Rough figures, taken from calculations and perturbed at random.

Method: approximate HSE; property: metastable (5+/4+) defect level below the bottom of the conduction band; structure: N on the O site complexed with Zr on the In site in cubic In2O3 (remark: N_O–Zr_In(+5) may not be converged); value: about 1.89 eV.
For the metastable (2-/3-) defect level below the bottom of the conduction band of Li on the Ga site complexed with Li on the Ga site in GaN, approximate HSE yields 1.36 eV.
This section concerns Al on Mg's site next to interstitial H in MgO (Fm-3m), whose metastable (2+/+) defect level below the bottom of the conduction band in approximate HSE is 1.72 eV.
For reference, the approximate HSE metastable (-/2-) defect level below the bottom of the conduction band for Al on Hf's site next to a vacancy of O in HfO2 (Pca21) is about 0.34 eV.
Next is C on the O site complexed with Zr on the Hf site in m-HfO2, where approximate HSE puts the metastable (5+/4+) defect level below the bottom of the conduction band at about 4.4 eV.
Property: metastable (2-/3-) defect level below the bottom of the conduction band; system: Ge on Zr's site next to Mg on Zr's site in monoclinic ZrO2 (P21/c); approximate HSE value: about 0.75 eV.
What does approximate HSE give for the metastable (7+/6+) defect level below the bottom of the conduction band of C on the O site complexed with a H interstitial defect in HfZrO4 (Pc, ordered arrangement of the alloy atoms) (remark: the host may rearrange around C_O–H_i(+7); C_O–H_i(+7) may not be converged)? 2.45 eV.
The approximate HSE metastable (0/-) defect level below the bottom of the conduction band for F on the O site complexed with Hf on the La site in hexagonal La2O3 is 0.68 eV.
In approximate HSE, the metastable (2-/3-) defect level below the bottom of the conduction band associated with C on the O site complexed with Ta on the Hf site in HfO2 (Pca2_1) is 1.16 eV.
For a system consisting of N on O's site next to a vacancy of O in HfO2 (Pca21) (remark: a level of N_O–v_O may be missing), the approximate HSE metastable (2+/+) defect level below the bottom of the conduction band is about 4.26 eV.
Next is a sulfur–zinc divacancy in zinc-blende ZnS (F-43m), where approximate HSE puts the metastable (0/-) defect level below the bottom of the conduction band at about 0.1 eV.
For Si on the Ge site complexed with a vacant O site in α-quartz GeO2 (remark: Si_Ge–v_O(+2) may not be converged), approximate HSE gives the metastable (2+/+) defect level below the bottom of the conduction band as about 2.5 eV.
According to approximate HSE, the metastable (6+/5+) defect level below the bottom of the conduction band for C on the O site complexed with Ti on the Hf site in monoclinic HfO2 (P2_1/c) (remark: C_O–Ti_Hf(+6) may not be converged) equals about 3.24 eV.
In the case of a vacant O site complexed with a H interstitial defect in cuprite (Cu2O) (remark: the atom fills the vacancy), the metastable (+/0) defect level below the bottom of the conduction band from approximate HSE is 1.09 eV.
